Estimates from a network trained on simulations for known or invented materials

Na₂AsSe₂S (No. 12) by ML-r²SCAN => electronic contribution to the dielectric constant 4.7
Lu₂As₂O₇ (No. 1) by ML-r²SCAN+U and HSE06 => electronic contribution to the dielectric constant 3.3
Ga₂MgSiN₄ (No. 148) by ML-HSE06, on the structure from r²SCAN => HSE06 electronic dielectric constant 4.4
Mn₂SrF₆ (No. 136) by ML-HSE06 => electronic contribution to the dielectric constant 2.1
Ga₃O₃N (No. 166) by ML-r²SCAN => electronic contribution to the dielectric constant 4.4
SnHgCs₂S₄ (No. 15) by ML-r²SCAN and r²SCAN+rVV10 => electronic contribution to the dielectric constant 4.5
Pb₂Zn₅Mg₂Ba₂F₂₂ (No. 82) by ML-r²SCAN => electronic part of the relative permittivity at the r²SCAN level 2.6
Si₂₇As₄ (No. 217) by ML-r²SCAN => electronic part of the relative permittivity at the r²SCAN level 12
MoNaAsS (No. 160) by ML-r²SCAN => electronic part of the relative permittivity at the r²SCAN level 13
Tl3HgCdTa3O14 (C2/c) by ML-r²SCAN => electronic part of the relative permittivity at the r²SCAN level 6.2
Li2CdSe2 (R3m) by ML-r²SCAN => electronic part of the relative permittivity at the r²SCAN level 5.1
As3RuF12 (R-3c) by ML-r²SCAN+U and HSE06 => electronic contribution to the dielectric constant 2.4